Machine-learned estimates follow: all values approximate what the named method would give, and none is a calculation or measurement. Some random noise has been added.

The surrogate r²SCAN+rVV10 interfacial work of separation for the interface between Re (0001) and ZrO₂ (1̄11) (baddeleyite structure) containing B at a dose of 5.3e14 cm^-2 (remark: this method failed a lab check: a work of adhesion's change between two substrates) is 1.5 J/m^2.
The surrogate r2SCAN value of the relaxed separation energy per unit area for ZrO₂ (210) (polar orthorhombic hafnia structure) covered first with H at 0.50 monolayer coverage and then with Mo (110) (remark: not checked against measurements) is 0.9 J/m^2.
This section concerns RuAl (110) on Y-terminated YB₂ (112̄1) (aluminium diboride structure) with 1.1e15 atoms/cm² of Al where the two meet (remark: this method has passed no lab check, and failed one on pairs that react), whose interfacial work of separation (both surfaces relaxed, impurity retained by the one that binds it more strongly) in surrogate r²SCAN+rVV10 is 3.1 J/m^2.
The predicted binding energy for neutral defects (isolated defects minus complex) for O on P's site next to interstitial N in zinc-blende InP (F-43m), using surrogate HSE06, is about 1.16 eV.
Here the trap binding energy (last interstitial only, all species neutral, positive if trapped) for an interstitial Cu atom bound to a vacancy with one N on neighbouring lattice sites in germanium is given by surrogate HSE06 as 3.3 eV.
In surrogate r2SCAN, the work of separation after relaxation associated with MoN (101̄1) (δ-MoN structure) covered first with Ti at a coverage of 1/4 ML and then with W (110) (remark: not checked against measurements) is 4.0 J/m^2.
Surrogate r2SCAN predicts the interface segregation energy (lowest-energy interface site minus semiconductor bulk site) for the ZrPt₃/SiGe (100) heterointerface hosting a single Be atom replacing Si (remark: an idealized interface) to be about -0.6 eV.
In the case of a single Mo adatom paired with one Na atom adsorbed on the sheet at nearest-neighbour distance in ML WSe₂, the association energy (energy released on pairing, with all species neutral) from surrogate HSE06 is 2.02 eV.
For Rh (001) on AlF₃ (101̄0) (rhombohedral trifluoride structure) with 3.3e14 atoms/cm² of O trapped beneath the film (remark: this method failed a lab check: a work of adhesion's change between two substrates), we find the surrogate r²SCAN+rVV10 separation energy per unit area (after relaxation, impurity kept on the side that minimizes the energy) to be about 0.2 J/m^2.
Within the surrogate r²SCAN+rVV10 approximation, the relaxed work of adhesion for the Cu (001)/Al-terminated V₂AlC (0001) (211 MAX structure) junction incorporating an amount of F equivalent to 0.44 ML (remark: this method has passed no lab check, and failed one on pairs that react) takes the value 1.23 J/m^2.
Surrogate HSE06 puts the binding energy (positive if they attract) (between neutral defects) for Mo on Si's site next to Sc on Si's site in diamond cubic Si (Fd-3m) at about 2.4 eV.
Using surrogate HSE06, we find that the association energy (neutral defects, isolated defects minus complex) for interstitial Cl next to interstitial O in BN (F-43m) is 2.95 eV.
System: the Cu (111)/ZrN (110) (rock salt structure) junction incorporating Cl at a coverage of 0.18 ML (remark: this method has passed no lab check, and failed one on pairs that react); functional: surrogate r²SCAN+rVV10; separation energy per unit area (after relaxation, impurity kept on the side that minimizes the energy): 0.4 J/m^2.
The value we adopt for the surrogate HSE06 Eb (neutral defects, positive means attraction) of a pair made of a boron substitutional on titanium and a tantalum substitutional on titanium (BTi–TaTi) in rutile titania (P42/mnm, no. 136) is about 3.2 eV.
The binding energy (positive if they attract) (between neutral defects) for Ti on Si's site next to interstitial Mn in diamond cubic Si (Fd-3m), according to surrogate HSE06, is about 1.84 eV.
